Learned estimates of DFT results.

When ZrNiCoZn (space group I-4m2) is calculated with ML-r2SCAN, the free-carrier plasma frequency is 3.86 eV.

We ran ML-r2SCAN on Ca6PdAu (space group I4/mmm) and found that its free-carrier plasma frequency is 3.79 eV.

We ran ML-r2SCAN on NiRh4PdAl2 (space group P4/mmm) and found that its free-carrier plasma frequency is 4.13 eV.

When ZnIn4CuGePt6 (space group I4mm) is calculated with ML-r2SCAN, the free-carrier plasma frequency is 5.62 eV.

When ScHfN2 (space group P4/mmm) is calculated with ML-r2SCAN, the free-carrier plasma frequency is 6.93 eV.

When BaSbF (space group P21/m) is calculated with ML-r2SCAN, the free-carrier plasma frequency is 2.31 eV.

When LaCu4Ge12 (space group Im-3) is calculated with ML-r2SCAN, the free-carrier plasma frequency is 3.29 eV.

We ran ML-r2SCAN on Ca12CuP16Pt7 (space group C2/m) and found that its free-carrier plasma frequency is 2.23 eV.

We ran ML-r2SCAN on Ag4Sn3Pd2Pb8Au2 (space group Pm) and found that its free-carrier plasma frequency is 4.62 eV.

We ran ML-r2SCAN on MnCoNiRh (space group P-3m1) and found that its free-carrier plasma frequency is 4.77 eV.

When NdPt3B (space group P4mm) is calculated with ML-r2SCAN, the free-carrier plasma frequency is 3.91 eV.

We ran ML-r2SCAN on HfIr4Zn2Nb (space group P4/mmm) and found that its free-carrier plasma frequency is 4.48 eV.

When Ni3InGa2 (space group P4/mmm) is calculated with ML-r2SCAN, the free-carrier plasma frequency is 6.36 eV.

We ran ML-r2SCAN on Sc6Mg5Sb (space group Cmmm) and found that its free-carrier plasma frequency is 2.42 eV.

When YMgSAl (space group Cmc21) is calculated with ML-r2SCAN, the free-carrier plasma frequency is 3.17 eV.

When Mn2IrB2 (space group P4/mbm) is calculated with ML-r2SCAN, the free-carrier plasma frequency is 3.38 eV.

When NbAl3Fe2B3Pd18 (space group P-4m2) is calculated with ML-r2SCAN, the free-carrier plasma frequency is 2.53 eV.

We ran ML-r2SCAN on Sc6In2N (space group Fm-3m) and found that its free-carrier plasma frequency is 2.31 eV.

When Ba6Al2Cu8Ge7 (space group I-4) is calculated with ML-r2SCAN, the free-carrier plasma frequency is 2.34 eV.

We ran ML-r2SCAN on TiNbPt2Ga2 (space group P-3m1) and found that its free-carrier plasma frequency is 4.24 eV.

When Sr2MgPt3As4 (space group P-4m2) is calculated with ML-r2SCAN, the free-carrier plasma frequency is 3.61 eV.

When Hf2VBi3Te8 (space group R3m) is calculated with ML-r2SCAN+rVV10, the free-carrier plasma frequency is 0.90 eV.

When Y4Th2Co6Si3Ir3 (space group R3m) is calculated with ML-r2SCAN, from the Fermi surface, the mean plasma energy ħω_p is 1.94 eV.

When Ca2Ni4PdSi3 (space group I-4m2) is calculated with ML-r2SCAN, the free-carrier plasma frequency is 4.54 eV.

When HfMnFe2Ni2 (space group Fmmm) is calculated with ML-r2SCAN, the free-carrier plasma frequency is 3.45 eV.

When Ca2InGe2Au (space group I-43m) is calculated with ML-r2SCAN, the free-carrier plasma frequency is 2.09 eV.

We ran ML-r2SCAN on Ba2Pd3Sn4Si (space group P63/mmc) and found that its free-carrier plasma frequency is 4.05 eV.

When NaCr2Ni2SbTe5 (space group R-3m) is calculated with ML-r2SCAN, the free-carrier plasma frequency is 2.05 eV.

We ran ML-r2SCAN on Ca5Pu3As8 (space group R-3m) and found that its free-carrier plasma frequency is 1.42 eV.

We ran ML-r2SCAN on La5AlGe2 (space group I4/mcm) and found that its free-carrier plasma frequency is 1.76 eV.

When AgSn3Zn6 (space group P21/m) is calculated with ML-r2SCAN, the free-carrier plasma frequency is 5.51 eV.

We ran ML-r2SCAN+rVV10 on LaYSe2 (space group Fm-3m) and found that its free-carrier plasma frequency is 6.02 eV.